Estimated by a model fitted to DFT

face-centered cubic Pt(100)/full-Heusler Co2MnSn(100) junction by estimated r2SCAN+rVV10 => work of separation per unit area 5.12 J m⁻²
Fd-3m Si(110) on I41/amd ScVO4(101) by estimated r2SCAN+rVV10 => work of separation per unit area 0.97 J m⁻²